Machine-learning estimates, not calculations

a film of Fm3̄m Rh(111) on I4/mcm Hf₂Si(211) was studied in estimated r2SCAN+rVV10, where its work of separation equals 5.28 J/m2.
Within estimated r2SCAN+rVV10, a film of I4₁/a CaWO₄(112) on Fm3̄m CdF₂(111) is found to have a work of separation of 1.12 J/m2.
Within estimated r2SCAN+rVV10, a film of Pmn2₁ TaIrTe₄(001) on Pm3̄n Nb₃Pt(111) is found to have a work of separation of 2.06 J/m2.
Within estimated r2SCAN+rVV10, a film of F4̄3m BeSe(110) on P2/c InTaO₄(010) is found to have a work of separation of 1.15 J/m2.